Estimated by a model fitted to DFT

ML-HSE06 gives the C_O substitutional defect as a nearest neighbour of W on the Hf sublattice in monoclinic HfO2 a pair binding energy (C_O(+3) + W_Hf(+1) → C_O–W_Hf(+4)) of 0.51 eV.